Properties predicted by machine learning for real and hypothetical materials:

* Zr$_{2}$Mo$_{4}$N$_{3}$O in Pmn2$_{1}$: ML-r²SCAN speed of sound (transverse waves) 4.23 km s⁻¹
* La$_{2}$HfMg$_{2}$MnSi$_{4}$ in Pm: ML-r²SCAN R at λ = 633 nm 48.8 %